Surrogate-model predictions

Formula	Functional	Remark	Work of separation [J/m²]
P6/mmm TaB2(0001) on I-42m Cu2CdGeTe4(103)	estimated r²SCAN+rVV10	this method failed a lab check: work of separation	3.02
Ag (111)/WS2 (0001) junction	estimated r²SCAN+rVV10	this method failed a lab check: work of separation	0.66
Pm-3m NiAl(111) on P-3m1 Ac2O3(0001)	estimated r²SCAN+rVV10	this method failed a lab check: work of separation	2.1
Fm-3m Rh(100) on P42/mnm ZnF2(100)	estimated r²SCAN+rVV10	this method failed a lab check: work of separation	0.75
Ta2C (10-10)/PbSe (110) junction	estimated r²SCAN+rVV10	this method failed a lab check: work of separation	2.42
HfO2 (010) (Pbca)/NaF (100) junction	estimated r²SCAN+rVV10	-	0.83
RbAgO (110)/SrMg2Bi2 (10-11) junction	estimated r²SCAN+rVV10	-	0.66
Rb2HgO2 (001)/BaO2 (001) junction	estimated r²SCAN+rVV10	-	0.24
Cr2O3 (01-12)/PtS (112) junction	estimated r²SCAN+rVV10	-	1.11
ZnTiO3 (0001)/In2Ge2O7 (010) junction	estimated r²SCAN+rVV10	-	1.83
Cu (100)/Y3TaO7 (100) junction	estimated r²SCAN+rVV10	this method failed a lab check: work of separation	0.84
HfMo2 (110)/CsBr (110) junction	estimated r²SCAN+rVV10	this method failed a lab check: work of separation	0.85
Pt (110)/SrHg (111) junction	estimated r²SCAN+rVV10	-	3.17
P6/mmm NdGa2(0001) on P63/mmc Ti(10-11)	estimated r²SCAN+rVV10	-	3.38
AlN (10-10)/Ca2Ge (001) junction	estimated r²SCAN+rVV10	-	1.76
Ba2CaWO6 (101)/B6P (0001) junction	estimated r²SCAN+rVV10	-	2.4
Fe (111)/NiCl2 (0001) junction	estimated r²SCAN+rVV10	this method failed a lab check: work of separation	0.26
Pm-3m HoMg(100) on Fm-3m NiO(100)	estimated r²SCAN+rVV10	this method failed a lab check: work of separation	2.04
Cmce Ga(111) on Fm-3m Cu(111)	estimated r²SCAN+rVV10	-	2.49
Pm-3n Mo3Si(111) on P63/m Si3N4(11-20)	estimated r²SCAN+rVV10	this method failed a lab check: work of separation	2.99
Fm-3m Au(110) on P63/m Nb3Se4(10-10)	estimated r²SCAN+rVV10	-	1.52
Pm-3m LuPd(110) on F-43m GaAs(110)	estimated r²SCAN+rVV10	this method failed a lab check: work of separation	1.85
Nb4O5 (100)/ε-GaSe (0001) junction	estimated r²SCAN+rVV10	this method failed a lab check: work of separation	0.72
ZrRu (111)/Sb2Se3 (100) junction	estimated r²SCAN+rVV10	this method failed a lab check: work of separation	2.82
SmRh (111)/AlSb (110) junction	estimated r²SCAN+rVV10	this method failed a lab check: work of separation	2.26
Ce(111) on Hf-ended SrHfO3(010) (orthorhombic perovskite structure)	estimated r²SCAN+rVV10	this method failed a lab check: a work of adhesion's change between two substrates	1.78
P6/mmm YCu5(0001) on Fm-3m SnTe(111)	estimated r²SCAN+rVV10	this method failed a lab check: work of separation	1.72
PrH2 (111)/CuAl (001) junction	estimated r²SCAN+rVV10	-	1.87
Ir (111)/ScB12 (100) junction	estimated r²SCAN+rVV10	-	4.75
P63/m Nb3Se4(10-10) on Fm-3m Au(110)	estimated r²SCAN+rVV10	-	1.5
HfIr3 (111)/Re (0001) junction	estimated r²SCAN+rVV10	-	6.37
Mg (10-11)/Sb2Te (0001) junction	estimated r²SCAN+rVV10	-	0.73